Predictions of a model fitted to DFT for real and hypothetical materials:

When GaBe2CuTe4 (I-42m) (calculated at 300 K) is calculated with ML-r2SCAN+rVV10, the lattice thermal conductivity κ_pure of isotopically pure material is 22.9 W/(m K).
When the Pb(100) [Fm-3m]/CaH2(011) [Pnma] interface is calculated with ML-r2SCAN+rVV10 (remark: this method failed a lab check), the work of separation (WoS) is 0.53 J m⁻².
We ran ML-DFT-r2SCAN on the interface between crystalline ZnZrC2 and HfO2 (remark: a learned potential made the glass) and found that its work per unit area to separate the interface without relaxation is 2.28 J m⁻².
When amorphous Si0.47Ti0.28B0.13Al0.12O1.06N0.54 is calculated with ML-r2SCAN+rVV10 (remark: a learned potential made the glass), the mass density is 2.96 g/cc.
We ran ML-DFT-HSE06 on PuTlNaF6 (P-31c) and found that its estimated band gap is 3.32 eV.
We ran ML-DFT-r2SCAN on Li/Ga site exchange in Ga3Li8 (R-3m) (charge: 0) and found that its formation energy of a pair of neighbouring anti-site defects is 0.69 eV.
We ran ML-PBEsol + spin-orbit coupling on Pd2Lu (Fd-3m) and found that its intrinsic resistivity at 300 K is 28.6 μΩ-cm.
When the (211) surface of Os7IrB16 (Im-3m) is calculated with ML-DFT-r2SCAN, the E_surf is 2.37 J m⁻².
We ran an ML model of the study of adsorption in HSE06 (starting from r2SCAN's structures) on Ru3La(0001) (P63/mmc) and found that its hybrid-DFT (HSE06) adsorption energy for *O is -1.02 eV.
We ran ML-DFT-r2SCAN on Zn12Bi6Mo2O33 (P21) and found that its hole mass is 8.6 m_0.
We ran ML-r2SCAN+rVV10 with HSE06 band edges on monolayer TiS3 on a TiN(110) electrode (remark: this method failed a lab check) and found that its Schottky barrier to the conduction band is 0.16 eV.
We ran ML-DFT-r2SCAN on an amorphous SiO2/HfO2 gate stack with 50% Ca–50% Lu oxide dipole layer (remark: a learned potential made the glass; this method failed a lab check; the HfO2 is largely crystalline) and found that its ΔVT is -0.593 V.
We ran ML-HSE06 + spin-orbit coupling on the AlSb0.625As0.375/GaAs heterojunction, (001) orientation, at the in-plane lattice constant of InP (remark: this method failed a lab check) and found that its conduction-band offset (second layer minus the first layer) is -0.64 eV.
We ran ML-r2SCAN+rVV10 on ScYTbBr4Cl2 (C2/c) and found that its me* is 2.64 m_0.
When a film of GeTe(100) [Fm-3m] on Al2O3(01-12) [R-3c] is calculated with ML-r2SCAN+rVV10 with HSE06 band edges, the valence-band offset (film minus the substrate) is 4.26 eV.
When BeAl2O4(101) with a Fe(110) overlayer is calculated with ML-r2SCAN+rVV10 with HSE06 band edges, the Schottky barrier to the conduction band is 4.28 eV.
When IrCu3Mg21Ca15 (R-3) is calculated with ML-DFT-r2SCAN, the heat of formation is -0.08 eV atom⁻¹.
We ran ML-r2SCAN+U on UCuO4(001) (Imma) and found that its E_surf is 0.62 J m⁻².
We ran ML-DFT (LDA) on ZnBe2Ba2SrSi3 (Cmcm) and found that its bulk elastic modulus is 53 GPa.
We ran ML-DFT-r2SCAN on Pb3Sc8Mg3Hf6O(110) (Cmmm) and found that its work function Φ is 3.46 eV.
We ran ML-r2SCAN+rVV10 on amorphous Sn69C18Hf13 oxide (remark: a learned potential made the glass) and found that its E_form is -2.03 eV atom⁻¹.
When Fe(110) on Y2O3(110) (bixbyite structure) is calculated with ML-r2SCAN+rVV10 (remark: this method failed a lab check), the interfacial cleavage energy is 1.54 J m⁻².
When PaRb3Br7 (Cm) is calculated with ML-r2SCAN+rVV10, the me* is 19.0 m_0.
When CaSb2O4 (C2/m) is calculated with ML-r2SCAN+rVV10 (remark: without LO-TO splitting), the maximum zone-center phonon frequency (no LO-TO splitting) is 709 cm⁻¹.
We ran ML-HSE06 + spin-orbit coupling on the InP/Ga0.25In0.75As heterojunction, (001) orientation, at the in-plane lattice constant of GaAs (remark: this method failed a lab check) and found that its valence-band offset (first layer minus the second layer) is -0.55 eV.
We ran ML-HSE06 + spin-orbit coupling on In0.8125Ga0.1875As0.3125P0.6875/GaAs0.3125Sb0.6875 on GaAs(110) (remark: this method failed a lab check) and found that its valence-band offset (first layer minus the second layer) is -0.93 eV.
When monolayer PtS2 on a 1T-TaS2 electrode is calculated with ML-r2SCAN+rVV10, the energy per unit area to separate the interface into unrelaxed slabs is 0.28 J m⁻².
We ran ML-r2SCAN with hybrid band edges on a film of Al0.7La0.3O1.29N0.14 on GaN (remark: a learned potential made the glass; this method failed a lab check) and found that its conduction band offset (barrier for electrons) is 2.10 eV.
When a two-layer Ag3TeO3(OH) slab is calculated with ML-r2SCAN+rVV10 (remark: this method failed a lab check), the reversible work of separation per unit interface area is 0.450 J m⁻².
When AlZn2SbTe2(101) (Imm2) is calculated with ML-r2SCAN+rVV10, the ionization potential (IP) is 5.22 eV.
When V_Ru⁰ in Ru3Ni2Al8Er2 (P4mm) (Ru-rich conditions) is calculated with ML-DFT-r2SCAN, the energy of formation is 2.30 eV.
We ran ML-r2SCAN+rVV10 on monolayer SnS2 on Hf(0001) and found that its energy per unit area to separate the interface into unrelaxed slabs is 8.51 J m⁻².